Surrogate-model predictions

With estimated r²SCAN+rVV10, we obtain for the Ir (111)/ScAl3 (111) interface an ideal work of separation (W_sep) of 4.95 J m⁻².
Calculations on the HfS2 (0001)/Rb2Se (111) interface with estimated r²SCAN+rVV10 yield an ideal work of separation (W_sep) of 0.26 J m⁻².
Calculations on the NbP (101)/In4Sn3O12 (100) interface with estimated r²SCAN+rVV10 (remark: this method failed a lab check: work of separation) yield an ideal work of separation (W_sep) of 2.07 J m⁻².
Calculations on the NbB (010)/YSi (010) interface with estimated r²SCAN+rVV10 yield an ideal work of separation (W_sep) of 2.65 J m⁻².
With estimated r²SCAN+rVV10, we obtain for the LaZn5 (11-21)/NdZn (110) interface an ideal work of separation (W_sep) of 2.17 J m⁻².
With estimated r²SCAN+rVV10, we obtain for the Cr (100)/TiB2 (0001) interface an ideal work of separation (W_sep) of 5.55 J m⁻².
Calculations on the TiN (100)/Na (110) interface with estimated r²SCAN+rVV10 yield an ideal work of separation (W_sep) of 0.49 J m⁻².
With estimated r²SCAN+rVV10, we obtain for the TaSe3 (10-2)/Pb (100) interface an ideal work of separation (W_sep) of 0.67 J m⁻².